Please note that all values here are machine-learned estimates of the indicated method's results, not actual calculations or measurements. Some random noise has been added.

For interstitial Al next to interstitial Al in 2H-WS2 (P63/mmc), the complex binding energy for neutral pair from neutral constituents (positive if bound) expected from surrogate HSE06 is 0.7 eV.
Surrogate r2SCAN | interstitial oxygen at the SiGe(110) face beneath a layer of YGe (CrB type) (remark: an idealized interface) | segregation energy (energy change on moving the dopant from inside the semiconductor to its most stable interface site) | -3.31 eV
The predicted binding energy (positive if they attract) (between neutral defects) for the germanium-iron pair (Ge_Si–Feᵢ) in silicon-I, using surrogate HSE06, is 0.5 eV.
Modelling an extra platinum atom between lattice sites at the interface between VRh$_{3}$ and SiGe(001) (remark: an idealized interface) with surrogate r2SCAN, one finds that the best-site segregation energy (interface minus semiconductor interior) is -2.1 eV.
Q: What is the surrogate HSE06 E_b (neutral pair from neutral constituents, positive means attraction) for Cd on Ge's site next to interstitial Pd in zinc-blende SiGe (F-43m, an ordered alloy)? A: 1.5 eV.
With exchange and correlation described by surrogate r2SCAN, the solute segregation energy (energy with the dopant at its preferred interface site less that with it in the semiconductor) for the bismuth-on-Si substitution at the buried interface of WGe$_{2}$-covered Si(111) (remark: an idealized interface) is -1.0 eV.
If surrogate HSE06 is used for a vanadium atom occupying a calcium lattice site next to a manganese atom occupying a calcium lattice site in CaF₂ (Fm3̄m, cubic), the resulting binding energy (neutral pair from neutral constituents, > 0 is attractive) is 1.12 eV.
Entry for the defect in Si made by adding a single iron interstitial to a vacancy decorated with three Te on adjacent substitutional sites (remark: all defects neutral): surrogate HSE06 binding energy of the added interstitial = 0.9 eV.
In surrogate r2SCAN+rVV10, the impurity-modified work of separation associated with Fe(110) bonded to SrF$_{2}$(111) (fluorite structure) with oxygen at a dose of 4.6e14 cm^-2 in between (remark: this method failed a lab check: a work of adhesion's change between two substrates) is about 0.78 J/m^2.
The interface segregation energy (referenced to the dopant inside the semiconductor, negative if the best interface site attracts it) for a single tungsten interstitial at the interface between Pt$_{2}$Ge (Fe2P type) and Ge(111) (remark: an idealized interface), according to surrogate r2SCAN, is -2.5 eV.
In surrogate HSE06, the neutral-interstitial binding energy associated with the defect in Si-I made by adding an extra hafnium atom between lattice sites to a vacancy with three Mg on neighbouring lattice sites is 1.8 eV.
The surrogate r2SCAN result for the work of adhesion (energy per area to part the interface into relaxed surfaces, leaving the impurity where the energy is lower) of Ag(111) deposited over chlorine impurities at 1.1e15 cm⁻² on Ni$_{2}$B(112) (CuAl2 structure) (remark: not checked against measurements) is about 1.2 J/m^2.
Turning to one tellurium atom in place of a host Si atom sitting between the TaC (rock salt) film and the Si(001) surface (remark: an idealized interface), the surrogate r2SCAN solute segregation energy (energy with the dopant at its preferred interface site less that with it in the semiconductor) amounts to -1.48 eV.
Based on surrogate r2SCAN+rVV10, the film-substrate work of separation (including relaxation, with the impurity remaining on the surface where it is more stable) for LiF(001) (rock salt structure) covered first with zirconium at 0.33 monolayer coverage and then with Al(001) (remark: this method failed a lab check: a work of adhesion's change between two substrates) is estimated at 0.72 J/m^2.
The surrogate HSE06 data give the sequential binding energy (energy with which the preformed neutral cluster holds one further neutral interstitial) for Ge containing the Ta_i defect attached to a vacant site bordered by three Zn in substitutional positions as about 2.13 eV.
